Values estimated by a neural network

compound & space group & theory & states at Fermi level with spin-orbit coupling [per eV per atom] \\
\hline
CrMo2Nb & Immm, no. 71 & ML-r2SCAN meta-GGA & 0.471 \\
Os2Zn & P6_3/mmc, no. 194 & ML-r2SCAN meta-GGA & 0.74 \\
CaLaPdSn & F-43m, no. 216 & ML-r2SCAN meta-GGA & 0.65 \\
Dy12Ir3Sn20Ti21 & P3m1, no. 156 & ML-r2SCAN meta-GGA & 0.481 \\